At the ML-r2SCAN+U level, Gd2MnTiO6 [Fm-3m] (at 300 K) shows a lattice thermal diffusivity of 1.04 mm²/s. According to ML-r2SCAN, Sc3Sb5O12 [I-43m] (T = 300 K) has a lattice thermal diffusivity of 0.61 mm²/s. According to ML-r2SCAN, PdCN2 [R-3m] (T = 300 K) has a lattice thermal diffusivity of 5.4 mm²/s. According to ML-r2SCAN+rVV10, K3Ca2NpSe6 [C2/m] (at 300 K) has a lattice thermal diffusivity of 1.67 mm²/s.